Estimates, from a fitted model

Each compound, then its ML-estimated band gap energy [eV]
WSe$_{1.53}$Te$_{0.47}$: 1.44
Mn$_3$O$_6$S: 4.72
ordered Al$_{0.5}$In$_{0.5}$Te$_2$Tl: 1.05
BrOY [P4/nmm, #129]: 5.76
Cu$_3$DyRb$_2$Te$_4$: 1.24
Te5AuSe8: 0.94
Na4Cd(GeSe3)2: 2.40
Ag$_2$BaSe$_4$Si: 1.79
Ga$_{0.62}$In$_{0.38}$P: 2.07
Cl$_{12}$MoS$_2$: 2.29
Ag$_2$BeGeS$_4$: 2.89
K$_2$O$_{0.5}$Se$_{0.5}$: 2.05
Ag$_3$Al$_5$Na$_2$Se$_{10}$: 2.67
GeIn$_4$O$_4$ [Pa$\bar{3}$, #205]: 1.89
GaLaTe$_4$Tl$_2$ [I4/mcm, #140]: 0.88
Ti3K2Lu2Ta2O15: 3.47
S$_3$SnZn: 2.28
Cs3Na5In2Te7: 2.14
I$_6$K$_2$Pd [P4/mnc, #128]: 1.15
Cd0.75In2.1Ag0.2Se2.4Te1.6: 1.27
GdNaO$_6$S$_2$: 5.52
GeRbS$_4$Sm: 3.14
Nb$_6$O$_{25}$Sb$_3$Ta: 3.43
MgNi$_2$O$_3$: 3.84
CrNdSe$_3$: 0.72
ErCuN: 1.31
Si$_{0.3}$Ti$_{0.7}$O$_2$: 3.37
Ag$_2$WS$_{0.8}$Se$_{3.2}$: 1.77
Cs$_{0.2}$K$_{0.8}$YGeS$_4$: 3.14
K$_2$La$_2$O$_{10}$Pt$_3$: 1.68
Sb$_{1.99}$Ni$_{0.01}$S$_3$: 1.69
AsGdO$_3$: 3.77